Values estimated by a neural network for possibly hypothetical materials (not first-principles results)

1. Ge (111) contacted by Pt3Si: ML-r²SCAN with HSE06 band edges (remark: this method failed a lab check) n-type SBH 0.73 eV
2. Si (100) contacted by TiSb: ML-r²SCAN with HSE06 band edges (remark: this method failed a lab check) n-type SBH 0.30 eV